According to ML-r²SCAN+rVV10, Cd30TiTe32 [P-43m] has a predicted band gap of 1.10 eV.

According to ML-DFT (r2SCAN), Fr2PbO3 [P3m1, no. 156] has an average lattice thermal conductivity κ_L at 300 K without isotope scattering (Boltzmann transport equation, r2SCAN) of 0.97 W m⁻¹ K⁻¹.

According to ML-DFT (PBEsol), Ti4C3O [R-3m] has a bulk resistivity at room temperature of 33.8 micro-ohm cm.

At the ML-DFT (r2SCAN) level, a film of PdPt on amorphous ZrO2, with 2 interfacial O atoms per nm² (remark: a learned potential made the glass; this method failed a lab check) shows an effective workfunction Φ_eff of 5.46 eV.